Approximate values from a learned model for real and hypothetical materials (not first-principles results):

formula  space group  theory  result
KMnHTe  P-4m2  ML-r2SCAN+rVV10  estimated SOC-corrected band gap 2.05 eV
Sc7Ga4Fe4Sn2  I-42m  ML-PBEsol  E 123 GPa
ThNi2BRhC  C2  ML-r2SCAN  FM stabilisation energy against the most favourable competing order 2 meV per magnetic atom
YAl2Fe6  P6/mmm  ML-r2SCAN+rVV10  average volume per atom 14.3 Å^3/atom